# Neural-network predictions for real and hypothetical materials

MgNi2Cl6 (space group P-31m, trigonal) was studied in ML-r2SCAN+U, where its max. phonon frequency equals 334 1/cm.
Within ML-r²SCAN, KLiZn2O3 (space group P4_2/mnm, tetragonal) is found to have a max. phonon frequency of 661 1/cm.
Mg2Y3Sb3O14 (space group R-3m, rhombohedral) was studied in ML-r²SCAN, where its max. phonon frequency equals 816 1/cm.
TlGeCl3 (space group P2/c) was studied in ML-r2SCAN+rVV10, where its max. phonon frequency equals 320 1/cm.
Within ML-r²SCAN, TaZn9Ga2 (space group Pmma) is found to have a max. phonon frequency of 245 1/cm.
Cs2KScF6 (space group P2_1/c, monoclinic) was studied in ML-r²SCAN, where its max. phonon frequency equals 540 1/cm.
Ta2Ti6Co3B2 (space group P-3, trigonal) was studied in ML-r²SCAN, where its max. phonon frequency equals 618 1/cm.
Within ML-r²SCAN, PtBiS (space group P213) is found to have a max. phonon frequency of 272 1/cm.
Within ML-r²SCAN, NiScSb2 (space group P-3m1, trigonal) is found to have a max. phonon frequency of 239 1/cm.
Within ML-r2SCAN+rVV10, Rb2Ba3Na2Sb2Se10 (space group C2/m, monoclinic) is found to have a max. phonon frequency of 268 1/cm.
Sm2Te3 (space group Pnma) was studied in ML-r²SCAN, where its max. phonon frequency equals 169 1/cm.
Within ML-r²SCAN, CuMn(SeO4)2 (space group P-1, triclinic) is found to have a max. phonon frequency of 924 1/cm.
LaPdCo (space group P2_13, cubic) was studied in ML-r²SCAN, where its max. phonon frequency equals 232 1/cm.
Within ML-r2SCAN+U, MnPdRuO6 (space group Ibca, orthorhombic) is found to have a max. phonon frequency of 724 1/cm.
Ba2LaEr3O8 (space group P-1, triclinic) was studied in ML-r2SCAN+rVV10, where its max. phonon frequency equals 615 1/cm.
LaZrSbO6 (space group P-31c, trigonal) was studied in ML-r2SCAN+U, where its max. phonon frequency equals 696 1/cm.
BiSb3Te6 (space group R3m) was studied in ML-r2SCAN+rVV10, where its max. phonon frequency equals 170 1/cm.
Within ML-r²SCAN, trisilicon tetranitride (space group P6_3/m, hexagonal) is found to have a max. phonon frequency of 1158 1/cm.
Sc7InTe12 (space group Pnma, orthorhombic) was studied in ML-r²SCAN, where its max. phonon frequency equals 265 1/cm.
Within ML-r²SCAN, In2Ta3O9F3 (space group P6_3/m, hexagonal) is found to have a max. phonon frequency of 963 1/cm.
TiCa2SnO6 (space group R3, rhombohedral) was studied in ML-r2SCAN+U, where its max. phonon frequency equals 766 1/cm.
Sn2TeS (space group Pmn2_1, orthorhombic) was studied in ML-r2SCAN+rVV10, where its max. phonon frequency equals 265 1/cm.
RhCa2 (space group Cmce, orthorhombic) was studied in ML-r²SCAN, where its max. phonon frequency equals 229 1/cm.
Within ML-r²SCAN, Y4Ag2InGa (space group R-3m, rhombohedral) is found to have a max. phonon frequency of 180 1/cm.